Output of a DFT surrogate for materials that may not exist (not calculations)

Be<sub>2</sub>Cd<sub>14</sub>SeS<sub>7</sub>O<sub>8</sub> (space group Cc, no. 9), zinc dopant on a cadmium site
functional: ML-HSE06
remark: further charges may be stable
(+1/0) defect level above the top of the valence band: 0.14 eV

AgIO<sub>3</sub> (space group R3c, no. 161), strontium dopant on a silver site
functional: ML-r2SCAN with HSE06 band edges
remark: further charges may be stable
(+1/0) defect level above the top of the valence band: 2.58 eV

RaTe4O9 (space group C2/c), V on Te's site
functional: ML-HSE06
remark: further charges may be stable
(+1/0) defect level above the top of the valence band: 1.92 eV

Ba2GaNbO6 (space group Fm-3m), Mn on Ga's site
functional: ML-DD-RSH-CAM
remark: further charges may be stable
(+1/0) defect level above the top of the valence band: 2.34 eV

LiZn<sub>5</sub>SiP<sub>5</sub> (space group Cmmm, no. 65), zinc on the phosphorus site
functional: ML-DD-RSH-CAM
remark: further charges may be stable
(+1/0) defect level above the top of the valence band: 0.75 eV

dolomite-type BaSn(BO<sub>3</sub>)<sub>2</sub>, oxygen self-interstitial
functional: ML-r2SCAN with HSE06 band edges
remark: further charges may be stable
(+1/0) defect level above the top of the valence band: 0.95 eV

Ag<sub>2</sub>ZnSnS<sub>4</sub> (space group I-4, no. 82), aluminum dopant on a zinc site
functional: ML-HSE06
remark: further charges may be stable
(+1/0) defect level above the top of the valence band: 1.62 eV

RbBS<sub>3</sub> (space group P2<sub>1</sub>/c, no. 14), arsenic dopant on a sulfur site
functional: ML-r2SCAN with HSE06 band edges
remark: further charges may be stable
(+1/0) defect level above the top of the valence band: 0.84 eV

Cu<sub>2</sub>BeSiTe<sub>2</sub>Se<sub>2</sub> (space group Fmm2, no. 42), gadolinium dopant on a beryllium site
functional: ML-r2SCAN+rVV10 with HSE06 band edges
remark: further charges may be stable; 4f levels left out
(+1/0) defect level above the top of the valence band: 0.88 eV

Sr<sub>3</sub>SnO (space group Pm-3m, no. 221), antimony dopant on a tin site
functional: ML-r2SCAN with HSE06 band edges
remark: further charges may be stable
(+1/0) defect level above the top of the valence band: 0.24 eV

BaZrS3 (space group Pnma), La on Ba's site
functional: ML-HSE06
remark: further charges may be stable
(+1/0) defect level above the top of the valence band: 1.84 eV

Ca2SiO4 (space group P21/c), Ta on Ca's site
functional: ML-HSE06
remark: further charges may be stable
(+1/0) defect level above the top of the valence band: 5.54 eV

ordered In<sub>0.875</sub>Al<sub>0.125</sub>As (space group F-43m, no. 216), oxygen dopant on an arsenic site
functional: ML-HSE06
remark: further charges may be stable
(+1/0) defect level above the top of the valence band: 0.65 eV

SbSiAsO<sub>6</sub> (space group P312, no. 149), antimony on the arsenic site
functional: ML-r2SCAN with HSE06 band edges
remark: further charges may be stable
(+1/0) defect level above the top of the valence band: 0.65 eV

Ag2SnGeSe4 (space group Pmn21), Cs on Se's site
functional: ML-DD-RSH-CAM
remark: further charges may be stable
(+1/0) defect level above the top of the valence band: 1.06 eV

V<sub>2</sub>Pt<sub>3</sub>O<sub>8</sub> (space group Pbam, no. 55), iron dopant on a platinum site
functional: ML-r2SCAN with HSE06 band edges
remark: further charges may be stable
(+1/0) defect level above the top of the valence band: 0.75 eV